Calculated results with some random noise added

When Ca migration by the interstitial mechanism in InGaZnO4 in P2/m (ordered crystalline, charge +2) is calculated with approximate r2SCAN, the migration enthalpy (along [0 1 0]) is 1.69 eV.

We ran approximate HSE06 on a nearest-neighbor pair of a hydrogen atom at an interstitial site and strontium replacing a zirconium atom in monoclinic ZrO2 and found that its stabilization energy of the pair in Sr_Zr(-2) + H_i(+1) → Sr_Zr–H_i(-1) is 0.43 eV.

We ran approximate HSE06 on a La_Al substitution next to Zn in place of one Al atom in α-Al2O3 (remark: La_Al–Zn_Al(+3) may not be converged; the host may rearrange around La_Al–Zn_Al(+2); the host may rearrange around La_Al–Zn_Al(+3)) and found that its transition level for +3/+2 relative to the VBM is 0.13 eV.

We ran approximate HSE06 on N on O's site next to a vacancy of O in hexagonal La2O3 (remark: N_O–v_O(+7) has rearranged away from the named sites; N_O–v_O(+7) may not be converged; the host may rearrange around N_O(+5); N_O(+5) may not be converged; a level of N_O–v_O may be missing) and found that its binding energy (positive if they attract) (N_O(+5) + v_O(+2) → N_O–v_O(+7)) is -0.88 eV.